In place of calculations or measurements, all entries below give a machine-learned model's estimate of what the named method would yield. Some random noise has been added.

[estimated HSE06] The pair binding strength (energy by which the neutral pair lies below its separate neutral constituents) for zircon, ZrSiO4 containing the Mo interstitial and Li at an interstitial site as nearest neighbours is 0.35 eV.
Question: For the ScSb/Ge(001) heterointerface hosting an extra Au atom between lattice sites (remark: an idealized interface), what is the dopant segregation energy in estimated r2SCAN? Answer: -2.6 eV.
The estimated HSE06 prediction for the pairwise binding energy of the O vacancy and W on the Ga sublattice side by side in Ga2O3 (C2/m) (remark: all defects neutral) is about -0.7 eV.
Based on estimated HSE06, the stepwise interstitial binding energy for the dopant-decorated vacancy BiV in germanium after capturing an extra Zr atom between lattice sites (remark: all defects neutral) is estimated at 2.89 eV.
Applied to substitutional Nb on the Cu site and an interstitial Au atom on neighbouring sites in cuprite Cu2O (remark: all defects neutral), estimated HSE06 gives the pairwise binding energy as 2.8 eV.
This section concerns Sn on the Zn sublattice directly beside an empty S lattice site in ZnS (remark: all defects neutral), whose pairwise binding energy in estimated HSE06 is 3.0 eV.
At the estimated HSE06 level, the binding energy (separated minus paired, all defects neutral) for one F atom in an interstitial position in the first coordination shell of Na on the Zn sublattice in ZnTe (F-43m) is 1.0 eV.
If estimated r2SCAN is used for the RuAl(110)/IrO2(110) (rutile structure) junction incorporating 6.7e14 atoms/cm² of H (remark: not checked against measurements), the resulting work of separation after relaxation is 1.7 J/m2.
At the estimated HSE06 level, the pair binding energy (energy of the isolated neutral defects minus that of the neutral pair) for the nearest-neighbour pair of the W_Ge substitutional defect and substitutional P on the Ge site in Ge (Fd-3m) is 1.59 eV.
Result for an overlayer of Pd(111) on delafossite-type PdCoO2(01-12) with 0.50 ML of O at the buried interface (remark: not checked against measurements), estimated r2SCAN level, separation energy per unit area (after relaxation, impurity kept on the side that minimizes the energy): about 1.1 J/m².
The relaxed separation work obtained with estimated r2SCAN+rVV10 for Pd(001) deposited over P at 0.60 monolayer coverage on β-silicon nitride-type Si3N4(0001) (remark: this method failed its lab check) is 1.3 J/m².
